Output of a DFT surrogate for materials that may not exist (not simulated directly):

When the point defect S_Zn in ordered Mg0.125Zn0.875S (F-43m, No. 216) is calculated with ML-r2SCAN with HSE06 band edges (remark: further charges may be stable), the (0/1+) donor level above the valence band is 0.74 eV. When the point defect C_Si in SiO2 (P3221, No. 154) is calculated with ML-r2SCAN with HSE06 band edges (remark: further charges may be stable), the (0/1+) donor level above the valence band is 1.24 eV. We ran ML-HSE06 on the point defect Sn_As in barium strontium arsenide (Ba2SrAs4) (Fdd2, No. 43) (remark: further charges may be stable) and found that its (0/1+) donor level above the valence band is 0.24 eV. When the point defect Mg_Ga in BiGaTeO6 (P312, No. 149) is calculated with ML-HSE06 (remark: further charges may be stable), the (0/1+) donor level above the valence band is 0.01 eV. We ran ML-r2SCAN with HSE06 band edges on the point defect Ba_Ag in silver zinc indium sulfide (AgZn2InS4) (I-42m, No. 121) (remark: further charges may be stable) and found that its (0/1+) donor level above the valence band is 2.17 eV. We ran ML-r2SCAN on Ni on Cu's site in CuO (P63mc) (remark: further charges may be stable) and found that its (0/1+) donor level above the valence band is 0.97 eV. We ran ML-r2SCAN+rVV10 with HSE06 band edges on the point defect Al_Mg in yttrium magnesium selenide (Y2MgSe4) (Pmn21, No. 31) (remark: further charges may be stable) and found that its (0/1+) donor level above the valence band is 2.28 eV. We ran ML-HSE06 on the point defect H_i in Zn2OSe (I-42d, No. 122) (remark: further charges may be stable) and found that its (0/1+) donor level above the valence band is 1.89 eV. When the point defect F_O in strontium palladium oxide (Sr6Pd5O15) (C2, No. 5) is calculated with ML-r2SCAN with HSE06 band edges (remark: further charges may be stable), the (0/1+) donor level above the valence band is 1.26 eV. We ran ML-r2SCAN with HSE06 band edges on the point defect Nb_Th in lithium thorium telluride (Li2ThTe3) (C2/m, No. 12) (remark: further charges may be stable) and found that its (0/1+) donor level above the valence band is 0.81 eV. When As on Si's site in Cd2HgSiS4 (Pmn21) is calculated with ML-HSE06 (remark: further charges may be stable), the (0/1+) donor level above the valence band is 1.64 eV. When the point defect H_i in AgGeAsS (R3m, No. 160) is calculated with ML-r2SCAN with HSE06 band edges (remark: further charges may be stable), the (0/1+) donor level above the valence band is 0.34 eV.